Rough figures, taken from calculations and perturbed at random

Within approximate HSE06, an oxygen–oxygen defect pair (O$_\text{C}$–O$_\text{i}$) in 4H-SiC (P6$_{3}$mc) is found to have a transition level above valence band (+2/0) of 0.05 eV.